Estimates, from a fitted model

# ML-estimated lattice constant [Å]
Gd(AsCo)2 (I4/mmm) = 3.99
FeBi (P63/mmc) = 4.53
Ag2RbErF6 (Fm-3m) = 7.8
P0.45Mn2.5Fe0.55Si0.5 (P6/mmm) = 6.00
Pr3V2N6 (I4/mmm) = 3.75
TiCoSb0.74Si0.26 (F-43m) = 5.80
SmCu2Ni3 (P6/mmm) = 5.04